Approximate values from a learned model for materials that may not exist (not calculations).

(10-14)-oriented Na2P2H18B12 surface (space group P-3m1), from the bulk band edges
functional: ML-r2SCAN+rVV10
ionization potential: 7.1 eV

(101)-oriented YBiS3 surface (space group P21/m), from the bulk band edges
functional: ML-r2SCAN+rVV10
ionization potential: 6.1 eV

(101)-oriented Mo2InCuO8 surface (space group C2/m), from the bulk band edges
functional: ML-r²SCAN
ionization potential: 5.9 eV

(001)-oriented perovskite ScYO3 surface, from the bulk band edges
functional: ML-HSE
ionization potential: 6.6 eV